## P1 Ta2 in P-62m, #189
ML-DFT (r2SCAN) results
cohesive energy: 7.16 eV/atom

## BiMgBAlTe2 in P3m1
ML-r2SCAN+rVV10 results
cohesive energy: 3.51 eV/atom

## MgTa<sub>2</sub>O<sub>6</sub> (magnesium tantalate) in R3, #146
ML-DFT (r2SCAN) results
cohesive energy: 6.95 eV/atom

## Rh5 Sc1 Zr2 in Cmcm, #63
ML-DFT (r2SCAN) results
cohesive energy: 6.23 eV/atom